Values estimated by a neural network for possibly hypothetical materials (not first-principles results)

Crystal	Symmetry	System	Method	Result
TiTa3	Fm-3m	neutral Ta vacancy, Ta-rich	ML-r²SCAN	change in net magnetic moment 0.00 Bohr magnetons
In₂Rh₃Mo	P4/mmm, tetragonal	-	ML-r²SCAN	dip reflectivity R_dip 51.0 %
Ru₂Y₅O₁₂	P-1, triclinic	-	ML-r²SCAN	v_t 3.68 km s⁻¹
In₂Ca₃Ge₇	R-3m, rhombohedral	-	ML-r²SCAN	reflectance (λ = 550 nm) 60.5 %